Output of a DFT surrogate for real and hypothetical materials (not simulated directly).

MgCo2F6 (Imma, no. 74) / ML-r2SCAN+U / Debye temperature from the first moment of the phonon density of states: 548 K
Sc5Hf5Ge6 (Amm2, no. 38) / ML-r2SCAN / Debye temperature from the first moment of the phonon density of states: 318 K